Surrogate-model predictions for materials that may not exist (not calculations).

## orthorhombic Ag5ZnAl2 (Pbam, #55)
ML-r2SCAN results
Im ε_inter at ħω = 0.5 eV: 60